Estimated by a model fitted to DFT

Within surrogate HSE06, a vacancy on the Zn site beside an As_Ga substitution in InGaZnO4 (P2/m) (an ordered alloy) is found to have a binding energy for As_Ga(+2) + v_Zn(-2) → As_Ga–v_Zn(0) of 1.71 eV.

Within ML-predicted HSE06, the Si_Al-Sn_Al complex in α-Al2O3 (R-3c) is found to have a binding energy (positive if they attract) (Si_Al(+1) + Sn_Al(-1) → Si_Al–Sn_Al(0)) of 0.69 eV.

A N_O substitution next to selenium at an oxygen site in monoclinic ZrO2 (P21/c) was studied in ML-predicted HSE06 (remark: shallow levels aren't counted), where its transition level for +5/+4 relative to the VBM equals 1.26 eV.

Pd on interstitial sites in charge state +2 in garnet Y3Al5O12 was studied in surrogate r2SCAN, where its rate-limiting migration barrier equals 0.9 eV.

Within surrogate HSE06, the first-neighbour pair formed by P on the Zn sublattice and Sn on the Zn sublattice in zinc-blende ZnS is found to have a charge-conserving binding energy for P_Zn(+1) + Sn_Zn(+2) → P_Zn–Sn_Zn(+3) of -0.52 eV.

As substituting for S directly beside a single Cl atom replacing S in 2H-MoS2 (P63/mmc) was studied in ML-predicted HSE06, where its binding energy evaluated at the conduction band's bottom equals 0.06 eV.

Within ML-HSE06, the Ag_Si-Mn_i pair in c-Si is found to have a binding energy for Ag_Si(0) + Mn_i(+2) → Ag_Si–Mn_i(+2) of 1.08 eV.

Within ML-estimated HSE06, the nearest-neighbour configuration of one Be atom in place of a host In atom and the F_i defect in bixbyite In2O3 is found to have a stabilization energy of the pair in Be_In(-1) + F_i(-1) → Be_In–F_i(-2) of -0.22 eV.

Hf migration by the interstitial mechanism in SiO2 (P3221) (α-quartz, charge +1) was studied in estimated HSE06, where its long-range migration barrier equals 1.02 eV.

B on C's site next to Ge on C's site in 3C-SiC was studied in ML-HSE06 (remark: shallow levels aren't counted), where its thermodynamic charge transition level (0/-1) from the valence band equals 1.2 eV.

P on interstitial sites [+3] in β-Si3N4 was studied in ML-r2SCAN, where its migration barrier equals 0.63 eV.

A Ti_Be substitution paired with a beryllium vacancy in wurtzite BeO was studied in surrogate HSE06 (remark: shallow levels aren't counted), where its -1/-2 ionization level above the VBM equals 6.74 eV.

A complex of a Lu atom occupying a Sn site and P replacing an O atom in rutile SnO2 (P42/mnm) was studied in estimated HSE06, where its pair binding energy for a Fermi level at mid-gap equals 2.19 eV.

Within ML-estimated HSE06, a complex of a Li atom at an interstitial site and a Ni interstitial in h-BN (P63/mmc) is found to have a binding energy associated with Li_i(+1) + Ni_i(0) → Li_i–Ni_i(+1) of 0.44 eV.

Substitutional Al on the Hf sublattice next to Li replacing a Hf atom in monoclinic HfO2 was studied in ML-predicted HSE06, where its binding energy in the neutral charge state equals 1.38 eV.

The Ga_La-Cu_i pair in rhombohedral LaAlO3 was studied in ML-predicted HSE06 (remark: shallow levels aren't counted), where its ε(+2/+1) − E_V equals 2.33 eV.

A complex of one Cl atom in place of a host As atom and Sc on the Ga sublattice at nearest-neighbour separation in zinc-blende GaAs was studied in surrogate HSE06, where its binding energy (positive if they attract) (Fermi level at the conduction band's bottom) equals 0.54 eV.

A complex of Nb at a Ge site and Si replacing an O atom in argutite (GeO2) was studied in ML-estimated HSE06 (remark: shallow levels aren't counted), where its transition level above valence band (+1/0) equals 2.38 eV.

P on O's site next to W on Ga's site in β-Ga2O3 was studied in ML-estimated HSE06, where its binding energy of the pair in charge state +6 equals -2.08 eV.

Pt_i^+2 in Si2N2O (Cmc21) (orthorhombic) was studied in surrogate r2SCAN, where its hopping barrier for long-range diffusion equals 0.86 eV.

An extra H atom between lattice sites directly beside interstitial Cu in bixbyite Y2O3 was studied in estimated HSE06 (remark: shallow levels aren't counted), where its +3/+2 transition level relative to the CBM (downward) equals 3.93 eV.

Substitutional Ta on the Ca site and a vacant F site side by side in fluorite CaF2 was studied in ML-HSE06 (remark: shallow levels aren't counted), where its ε(-2/-3) above the valence band maximum equals 9.3 eV.

Within ML-predicted HSE06, Ga on Si's site next to Ti on Hf's site in hafnon, HfSiO4 is found to have a pair binding energy for a Fermi level at mid-gap of 0.29 eV.

Within ML-estimated HSE06, a nearest-neighbor pair of a Co_i interstitial and a Zn vacancy in B4 ZnO is found to have a binding energy (positive if they attract) (v_Zn(-1) + Co_i(+2) → v_Zn–Co_i(+1)) of 3.88 eV.